According to ML-r2SCAN, quasi-harmonic to first order, Mo₂CuSbO₈ [P-1, No. 2] has an average linear CTE at 300 K (r2SCAN) of 9.7 ppm/K.
At the ML-r2SCAN, quasi-harmonic to first order level, Pt₅Fe₄V [P4/mmm, No. 123] shows an average linear CTE at 300 K (r2SCAN) of 10.6 ppm/K.